Estimates for ideal, clean interfaces

crystal  theory  remark  W_sep [J/m^2]
Ce (111) in contact with bixbyite-type Sc2O3 (110)  surrogate r2SCAN+rVV10  this method failed a lab check: a work of adhesion's change between two substrates  1.58
LaPt2 (110) on a cubic La2O3 (110) substrate  surrogate r2SCAN+rVV10  this method failed a lab check: work of separation  1.53
PdGe (011) on a MoO3 (100) substrate  surrogate r2SCAN+rVV10  this method failed a lab check: work of separation  0.69
Mo3Ge (110) on a TaB2 (10-11) substrate  surrogate r2SCAN+rVV10  -  4.16
In (101) in contact with Si-terminated W5Si3-type Mo5Si3 (110)  surrogate r2SCAN+rVV10  this method has passed no lab check, and failed one on pairs that react  1.47
Pt (111) in contact with Al-terminated 211 MAX-type Ti2AlN (0001)  surrogate r2SCAN+rVV10  this method has passed no lab check, and failed one on pairs that react  5.14
Sb (01-15) on a LaCuOS (001) substrate  surrogate r2SCAN+rVV10  this method failed a lab check: work of separation  0.91
P6/mmm ScB2(10-11) on Pnma IrSi(101)  surrogate r2SCAN+rVV10  -  3.23
LaCrO3 (001) on an YAlO3 (001) substrate  surrogate r2SCAN+rVV10  -  3.51
SrNb4O6 (001) on a PbTe (100) substrate  surrogate r2SCAN+rVV10  this method failed a lab check: work of separation  0.77
Hf2Ge (101) on a BaSnO3 (100) substrate  surrogate r2SCAN+rVV10  this method failed a lab check: work of separation  2.95
CuAlS2 (110) on a NaInS2 (10-14) substrate  surrogate r2SCAN+rVV10  -  0.67